Output of a DFT surrogate for real and hypothetical materials (not simulated directly).

compound  functional  remark  result
ZnCdSe (Zn fraction 0.1875)/GaPSb (Sb fraction 0.5) heterojunction, strained to GaAs (001)  ML-HSE06 + spin-orbit coupling  this method failed a lab check  conduction band lineup (GaP0.5Sb0.5 measured from Zn0.1875Cd0.8125Se) 0.9 eV
InAlSb (In fraction 0.875)/AlSb heterojunction, strained to In0.8125Ga0.1875As (001)  ML-HSE06 + spin-orbit coupling  this method failed a lab check  conduction band lineup (AlSb measured from In0.875Al0.125Sb) 0.4 eV
InAs/InAlAs (In fraction 0.6875) heterojunction, strained to In0.375Al0.625Sb (001)  ML-HSE06 + spin-orbit coupling  this method failed a lab check  conduction band lineup (In0.6875Al0.3125As measured from InAs) 0.4 eV
CdMgSe (Cd fraction 0.0625)/ZnS0.3125Se0.5Te0.1875 heterojunction, strained to GaAs (001)  ML-HSE06 + spin-orbit coupling  this method failed a lab check  conduction band lineup (ZnS0.3125Se0.5Te0.1875 measured from Cd0.0625Mg0.9375Se) -0.2 eV
InAs0.8125Sb0.1875/In0.5Ga0.5As on InP(001)  ML-HSE06 + spin-orbit coupling  this method failed a lab check  conduction band lineup (In0.5Ga0.5As measured from InAs0.8125Sb0.1875) 0.1 eV
InGaN (In fraction 0.25)/Mg0.375Cd0.0625Zn0.5625O heterojunction, strained to Mg0.3125Zn0.6875O (0001)  ML-HSE06 + spin-orbit coupling  this method failed a lab check  conduction band lineup (Mg0.375Cd0.0625Zn0.5625O measured from In0.25Ga0.75N) 0.6 eV
AlGaN (Al fraction 0.75)/InAlN (In fraction 0.125) heterojunction, strained to In0.125Al0.875N (10−10)  ML-HSE06 + spin-orbit coupling  this method failed a lab check  conduction band lineup (In0.125Al0.875N measured from Al0.75Ga0.25N) -0.3 eV
InGaAs (In fraction 0.3125)/HgSe heterojunction, strained to GaAs (001)  ML-HSE06 + spin-orbit coupling  this method failed a lab check  conduction band lineup (HgSe measured from In0.3125Ga0.6875As) -0.9 eV
AlAsSb (Sb fraction 0.875)/InAlAs (In fraction 0.375) heterojunction, strained to GaSb (001)  ML-HSE06 + spin-orbit coupling  this method failed a lab check  conduction band lineup (In0.375Al0.625As measured from AlAs0.125Sb0.875) -0.6 eV
Zn0.8125Cd0.1875S0.75Se0.25/GaPSb (Sb fraction 0.875) heterojunction, strained to GaAs (001)  ML-HSE06 + spin-orbit coupling  this method failed a lab check  conduction band lineup (GaP0.125Sb0.875 measured from Zn0.8125Cd0.1875S0.75Se0.25) 0.1 eV
GaSb/InGaAs (In fraction 0.625) heterojunction, strained to InP (110)  ML-HSE06 + spin-orbit coupling  this method failed a lab check  conduction band lineup (In0.625Ga0.375As measured from GaSb) -0.7 eV
InN/InAlN (In fraction 0.375) heterojunction, strained to Al0.3125Ga0.6875N (0001)  ML-HSE06 + spin-orbit coupling  this method failed a lab check  conduction band lineup (In0.375Al0.625N measured from InN) 1.0 eV
In0.375Al0.5625Ga0.0625P/GaAs heterojunction, strained to GaAs (001)  ML-HSE06 + spin-orbit coupling  this method failed a lab check  conduction band lineup (GaAs measured from In0.375Al0.5625Ga0.0625P) -0.1 eV
AlSb/In0.5625Ga0.4375As0.8125Sb0.1875 heterojunction, strained to In0.25Al0.75Sb (001)  ML-HSE06 + spin-orbit coupling  this method failed a lab check  conduction band lineup (In0.5625Ga0.4375As0.8125Sb0.1875 measured from AlSb) -1.4 eV
GeSn (Sn fraction 0.125)/SiGe (Ge fraction 0.0625) heterojunction, strained to Ge (001)  ML-HSE06 + spin-orbit coupling  this method failed a lab check  conduction band lineup (Si0.9375Ge0.0625 measured from Ge0.875Sn0.125) -0.7 eV
In0.6875Ga0.3125As0.25P0.75/AlGaAs (Al fraction 0.875) heterojunction, strained to GaAs (001)  ML-HSE06 + spin-orbit coupling  this method failed a lab check  conduction band lineup (Al0.875Ga0.125As measured from In0.6875Ga0.3125As0.25P0.75) 0.3 eV
MgS/Hg0.5Zn0.5S on GaAs(001)  ML-HSE06 + spin-orbit coupling  this method failed a lab check  conduction band lineup (Hg0.5Zn0.5S measured from MgS) -1.6 eV
InAlP (In fraction 0.25)/Al0.9375Ga0.0625As0.375Sb0.625 heterojunction, strained to GaAs (001)  ML-HSE06 + spin-orbit coupling  this method failed a lab check  conduction band lineup (Al0.9375Ga0.0625As0.375Sb0.625 measured from In0.25Al0.75P) 0.1 eV
InP/Al0.875Ga0.125As on InP(001)  ML-HSE06 + spin-orbit coupling  this method failed a lab check  conduction band lineup (Al0.875Ga0.125As measured from InP) 0.4 eV
Al0.6875Ga0.3125P0.875Sb0.125/GaAs0.875P0.125 on In0.125Al0.875P(001)  ML-HSE06 + spin-orbit coupling  this method failed a lab check  conduction band lineup (GaAs0.875P0.125 measured from Al0.6875Ga0.3125P0.875Sb0.125) 0.3 eV
InGaAs (In fraction 0.875)/SiGe (Ge fraction 0.40625) heterojunction, strained to InP (110)  ML-HSE06 + spin-orbit coupling  this method failed a lab check  conduction band lineup (Si0.59375Ge0.40625 measured from In0.875Ga0.125As) 0.1 eV
InGaAs (In fraction 0.4375)/In0.5Al0.25Ga0.25As0.3125P0.6875 heterojunction, strained to InP (001)  ML-HSE06 + spin-orbit coupling  this method failed a lab check  conduction band lineup (In0.5Al0.25Ga0.25As0.3125P0.6875 measured from In0.4375Ga0.5625As) 0.5 eV
In0.1875Al0.6875Ga0.125Sb/AlGaN (Al fraction 0.5) heterojunction, strained to GaN (10−10)  ML-HSE06 + spin-orbit coupling  this method failed a lab check  conduction band lineup (Al0.5Ga0.5N measured from In0.1875Al0.6875Ga0.125Sb) 0.6 eV
InAlAs (In fraction 0.0625)/AlGaAs (Al fraction 0.875) heterojunction, strained to ZnSe (001)  ML-HSE06 + spin-orbit coupling  this method failed a lab check  conduction band lineup (Al0.875Ga0.125As measured from In0.0625Al0.9375As) 0.0 eV
ZnTe/Al0.5Ga0.5As0.8125P0.1875 heterojunction, strained to InP (001)  ML-HSE06 + spin-orbit coupling  this method failed a lab check  conduction band lineup (Al0.5Ga0.5As0.8125P0.1875 measured from ZnTe) -0.7 eV
In0.75Ga0.25As0.8125Sb0.1875/In0.25Al0.75As0.3125Sb0.6875 heterojunction, strained to InP (001)  ML-HSE06 + spin-orbit coupling  this method failed a lab check  conduction band lineup (In0.25Al0.75As0.3125Sb0.6875 measured from In0.75Ga0.25As0.8125Sb0.1875) 1.0 eV
AlAs0.4375P0.0625Sb0.5/GaAs on GaSb(001)  ML-HSE06 + spin-orbit coupling  this method failed a lab check  conduction band lineup (GaAs measured from AlAs0.4375P0.0625Sb0.5) -0.8 eV
GaAs/InGaP (In fraction 0.875) heterojunction, strained to InP (001)  ML-HSE06 + spin-orbit coupling  this method failed a lab check  conduction band lineup (In0.875Ga0.125P measured from GaAs) 0.1 eV
InAsSb (Sb fraction 0.0625)/InAsSb (Sb fraction 0.8125) heterojunction, strained to GaSb (110)  ML-HSE06 + spin-orbit coupling  this method failed a lab check  conduction band lineup (InAs0.1875Sb0.8125 measured from InAs0.9375Sb0.0625) 0.6 eV
InP0.8125Sb0.1875/CdS on InP(001)  ML-HSE06 + spin-orbit coupling  this method failed a lab check  conduction band lineup (CdS measured from InP0.8125Sb0.1875) -0.1 eV
GeSn (Sn fraction 0.09375)/Si0.0625Ge0.84375Sn0.09375 heterojunction, strained to Al0.4375Ga0.5625As (001)  ML-HSE06 + spin-orbit coupling  this method failed a lab check  conduction band lineup (Si0.0625Ge0.84375Sn0.09375 measured from Ge0.90625Sn0.09375) 0.1 eV
Hg0.25Cd0.75S0.8125Se0.1875/InAsP (P fraction 0.875) heterojunction, strained to InAs (110)  ML-HSE06 + spin-orbit coupling  this method failed a lab check  conduction band lineup (InAs0.125P0.875 measured from Hg0.25Cd0.75S0.8125Se0.1875) 0.2 eV